A fitted model's guesses for possibly hypothetical materials (not calculations)

ML-r2SCAN+rVV10 predicts that monoclinic BiO(HCO3) (P2_1/c) has a hole effective mass mh* of 1.76 m₀.
ML-r2SCAN+rVV10 predicts that non-crystalline Te54Ta25H21 (2.024 g/cc) (remark: a learned potential made the glass) has a ΔE_form of -0.22 eV atom⁻¹.
ML-r²SCAN predicts that the (10-10) surface of OsSi2 (P6222) has a surface energy per unit area of 2.05 J m-2.
ML-r2SCAN+rVV10 with HSE06 band edges gives SiC(110) [F-43m] with a trigonal Cs2PtC2(10-10) overlayer a valence-band edge of the film above that of the substrate of 1.78 eV.